Estimates from a network trained on simulations for materials that may not exist (not calculations)

[ML-HSE06] RbBeAsO4 (space group C2/m): predicted bandgap energy = 5.98 eV
[ML-HSE06] Rb2Ge4S9 (space group C2/c, #15), Ge(i) center (remark: further charges may be stable): charge-state transition level (0/+1) referenced to the VBM = 1.61 eV
[ML-r2SCAN+rVV10 with HSE06 band edges] F-43m CdSe(110) on P63mc AlN(0001)B, fit 2: valence band offset (CdSe relative to AlN) = 1.16 eV
[ML-r2SCAN+rVV10] Cu(100)/1L-MoSe2 contact: rigid work of separation = 0.99 J/m²
[ML-r2SCAN] Zn3Hg9Mo2W2S28 (space group C2/m), (001) surface: ionization potential = 5.45 eV
[an ML model of a dielectric-dependent hybrid + spin-orbit coupling] NaTa0.5Nb0.5O3/La0.5Y0.5AlO3 on SrTiO3(001) (remark: this method failed a lab check): conduction band offset (La0.5Y0.5AlO3 relative to NaTa0.5Nb0.5O3) = 2.85 eV
[ML-PBEsol] Ti3Ta2Mo (space group P21/m): room-temperature resistivity = 77 μΩ-cm
[ML-r2SCAN] AcCaPCl2 (space group Cmcm, #63): hole effective mass mh* = 1.01 mₑ
[ML-r2SCAN+rVV10] C2H6BaN4O5 (space group P21/c, #14): predicted bandgap energy = 4.53 eV
[ML-r2SCAN] AgZr2F3 (space group P4/nmm, #129): bulk elastic modulus = 108 GPa
[ML-r2SCAN+rVV10] NpSrRb2S4 (space group P2/m, #10): modulus of rigidity = 23.1 GPa
[ML-r2SCAN] Rh6TaTi5 (space group Immm, #71): plasma frequency ωp = 3.44 eV